Q: What does ML-r2SCAN with hybrid band edges give for the CaMgO2/Si interface (remark: a learned potential made the glass; this method failed a lab check)?
A: The conduction band offset (CaMgO2 relative to Si) is 1.3 eV.

Q: What does ML-r2SCAN with hybrid band edges give for the Sc0.9Zn0.1O1.45/single-layer WSe2 interface (remark: a learned potential made the glass; this method failed a lab check)?
A: The conduction band offset (Sc0.9Zn0.1O1.45 relative to WSe2) is 2.0 eV.

Task: estimate the ML-r2SCAN with hybrid band edges result for the Ti0.7La0.3O1.85/4H-SiC interface (remark: a learned potential made the glass; this method failed a lab check).
Answer: conduction band offset (Ti0.7La0.3O1.85 relative to 4H-SiC) -0.3 eV

Q: What does ML-r2SCAN with hybrid band edges give for amorphous Ta0.8Si0.2O1.6 on monolayer WS2 (remark: a learned potential made the glass; this method failed a lab check)?
A: The conduction band offset (Ta0.8Si0.2O1.6 relative to WS2) is 0.9 eV.

Task: estimate the ML-r2SCAN with hybrid band edges result for the Ta0.9Ge0.1O2.45/4H-SiC interface (remark: a learned potential made the glass; this method failed a lab check).
Answer: conduction band offset (Ta0.9Ge0.1O2.45 relative to 4H-SiC) 0.4 eV

Task: estimate the ML-r2SCAN with hybrid band edges result for the Ga0.5Ta0.5O1.45N0.36/4H-SiC interface (remark: a learned potential made the glass; this method failed a lab check).
Answer: conduction band offset (Ga0.5Ta0.5O1.45N0.36 relative to 4H-SiC) 0.1 eV

Task: estimate the ML-r2SCAN with hybrid band edges result for the La0.8Hf0.2O1.6/single-layer MoS2 interface (remark: a learned potential made the glass; this method failed a lab check).
Answer: conduction band offset (La0.8Hf0.2O1.6 relative to MoS2) 3.7 eV

Q: What does ML-r2SCAN with hybrid band edges give for the HfxGe1−xO2 (x = 0.7)/InGaAs2 interface (remark: a learned potential made the glass; this method failed a lab check)?
A: The conduction band offset (Hf0.7Ge0.3O2 relative to InGaAs2) is 2.7 eV.

Task: estimate the ML-r2SCAN with hybrid band edges result for the Sc0.7La0.3O1.5/single-layer WSe2 interface (remark: a learned potential made the glass; this method failed a lab check).
Answer: conduction band offset (Sc0.7La0.3O1.5 relative to WSe2) 2.6 eV

Task: estimate the ML-r2SCAN with hybrid band edges, after melting in r2SCAN result for the Al0.6Hf0.4O1.7/InGaAs2 interface (remark: this method failed a lab check).
Answer: conduction band offset (Al0.6Hf0.4O1.7 relative to InGaAs2) 3.1 eV

Task: estimate the ML-r2SCAN with hybrid band edges result for the Ba0.8La0.2O1.1/4H-SiC interface (remark: a learned potential made the glass; this method failed a lab check).
Answer: conduction band offset (Ba0.8La0.2O1.1 relative to 4H-SiC) -0.5 eV

Task: estimate the ML-r2SCAN with hybrid band edges result for the La0.8Si0.2O1.6/GaAs interface (remark: a learned potential made the glass; this method failed a lab check).
Answer: conduction band offset (La0.8Si0.2O1.6 relative to GaAs) 2.3 eV

Q: What does ML-r2SCAN with hybrid band edges give for the Nb0.9Zr0.1O2.1N0.23/Ge interface (remark: a learned potential made the glass; this method failed a lab check)?
A: The conduction band offset (Nb0.9Zr0.1O2.1N0.23 relative to Ge) is 0.9 eV.

Task: estimate the ML-r2SCAN with hybrid band edges result for amorphous La0.9Ca0.1O1.45 on GaN (remark: a learned potential made the glass; this method failed a lab check).
Answer: conduction band offset (La0.9Ca0.1O1.45 relative to GaN) 1.6 eV

Task: estimate the ML-r2SCAN with hybrid band edges result for the Lu0.6Ta0.4O1.9/SiGe3 interface (remark: a learned potential made the glass; this method failed a lab check).
Answer: conduction band offset (Lu0.6Ta0.4O1.9 relative to SiGe3) 2.1 eV

Task: estimate the ML-r2SCAN with hybrid band edges result for the Zr0.9Er0.1O1.95/GaN interface (remark: a learned potential made the glass; this method failed a lab check; 4f levels left out).
Answer: conduction band offset (Zr0.9Er0.1O1.95 relative to GaN) 1.3 eV

Task: estimate the ML-r2SCAN with hybrid band edges result for the Mg0.8Ga0.2O1.1/4H-SiC interface (remark: a learned potential made the glass; this method failed a lab check).
Answer: conduction band offset (Mg0.8Ga0.2O1.1 relative to 4H-SiC) -0.4 eV

Task: estimate the ML-r2SCAN with hybrid band edges result for the Hf0.6Ti0.4O1.71N0.19/Ge interface (remark: a learned potential made the glass; this method failed a lab check).
Answer: conduction band offset (Hf0.6Ti0.4O1.71N0.19 relative to Ge) 1.6 eV

Task: estimate the ML-r2SCAN with hybrid band edges result for the Al2Te3/single-layer MoSe2 interface (remark: a learned potential made the glass; this method failed a lab check).
Answer: conduction band offset (Al2Te3 relative to MoSe2) 1.3 eV

Q: What does ML-r2SCAN with hybrid band edges give for the ZrO2/InAlAs2 interface (remark: a learned potential made the glass; this method failed a lab check)?
A: The conduction band offset (ZrO2 relative to InAlAs2) is 1.3 eV.

Q: What does ML-r2SCAN with hybrid band edges give for the Al0.5Ge0.5O1.5N0.17/4H-SiC interface (remark: a learned potential made the glass; this method failed a lab check)?
A: The conduction band offset (Al0.5Ge0.5O1.5N0.17 relative to 4H-SiC) is 0.2 eV.

Q: What does ML-r2SCAN with hybrid band edges give for the Ti0.6Ta0.4O2.2/Si interface (remark: a learned potential made the glass; this method failed a lab check)?
A: The conduction band offset (Ti0.6Ta0.4O2.2 relative to Si) is 0.3 eV.

Q: What does ML-r2SCAN with hybrid band edges give for the Nd0.8Si0.2O0.97N0.42/4H-SiC interface (remark: a learned potential made the glass; this method failed a lab check; 4f levels left out)?
A: The conduction band offset (Nd0.8Si0.2O0.97N0.42 relative to 4H-SiC) is 0.2 eV.

Q: What does ML-r2SCAN with hybrid band edges give for the Zr0.9Ta0.1O2.05/SiGe interface (remark: a learned potential made the glass; this method failed a lab check)?
A: The conduction band offset (Zr0.9Ta0.1O2.05 relative to SiGe) is 1.4 eV.

Q: What does ML-r2SCAN with hybrid band edges give for the Y0.7Al0.3O1.09N0.27/GaAs interface (remark: a learned potential made the glass; this method failed a lab check)?
A: The conduction band offset (Y0.7Al0.3O1.09N0.27 relative to GaAs) is 1.7 eV.

Task: estimate the ML-r2SCAN with hybrid band edges result for the Sc0.6Al0.4O1.5/Si interface (remark: a learned potential made the glass; this method failed a lab check).
Answer: conduction band offset (Sc0.6Al0.4O1.5 relative to Si) 1.7 eV

Task: estimate the ML-r2SCAN with hybrid band edges result for the Ba0.8Zr0.2O1.2/4H-SiC interface (remark: a learned potential made the glass; this method failed a lab check).
Answer: conduction band offset (Ba0.8Zr0.2O1.2 relative to 4H-SiC) -0.2 eV

Q: What does ML-r2SCAN with hybrid band edges give for the Nb0.8Ca0.2O2.2/single-layer MoS2 interface (remark: a learned potential made the glass; this method failed a lab check)?
A: The conduction band offset (Nb0.8Ca0.2O2.2 relative to MoS2) is 0.9 eV.

Q: What does ML-r2SCAN with hybrid band edges give for the Hf0.5B0.5O1.27N0.32/SiGe interface (remark: a learned potential made the glass; this method failed a lab check)?
A: The conduction band offset (Hf0.5B0.5O1.27N0.32 relative to SiGe) is 2.1 eV.

Q: What does ML-r2SCAN with hybrid band edges give for the CaTiO3/SiGe interface (remark: a learned potential made the glass; this method failed a lab check)?
A: The conduction band offset (CaTiO3 relative to SiGe) is 1.4 eV.

Task: estimate the ML-r2SCAN with hybrid band edges result for amorphous Al0.7Sc0.3O1.5 on monolayer WS2 (remark: a learned potential made the glass; this method failed a lab check).
Answer: conduction band offset (Al0.7Sc0.3O1.5 relative to WS2) 2.1 eV

Q: What does ML-r2SCAN with hybrid band edges give for the Y0.9Dy0.1O1.29N0.14/single-layer WS2 interface (remark: a learned potential made the glass; this method failed a lab check; 4f levels left out)?
A: The conduction band offset (Y0.9Dy0.1O1.29N0.14 relative to WS2) is 2.9 eV.